Estimates, from a fitted model

Columns: ML-estimated work function [electronvolts]; ML-estimated volume per atom V₀ [Å³ per atom]; ML-estimated T_m [K]; ML-estimated formation enthalpy [eV per atom]; ML-estimated linear thermal expansion coefficient [10⁻⁶/K]
ZrC0.92Si0.08 [Fm-3m] = 3.95, 13.50, 3425, -1.06, 7.3
SnCH₅N₂Cl₃ [No. 38] = 5.01, 15.44, 442, -0.49, 27.4
Ce₀.₀₃Nd₀.₉₇ = 3.14, 34.2, 1228, -0.04, 12.9
CoTiS2O7 = 5.46, 12.36, 1014, -1.84, 11.5
HgRb₂Br₄ [No. 62] = 4.55, 37.4, 634, -1.42, 37.3
Pb₂Co₃Ga₄Pr₃O₁₇ = 4.79, 12.26, 1629, -2.23, 10.7
La₀.₉₃Sr₀.₀₇B₆ = 2.71, 10.32, 2964, -0.54, 6.0
Sn₂SbS₁.₆Se₀.₄I₃ = 4.91, 33.1, 677, -0.40, 21.9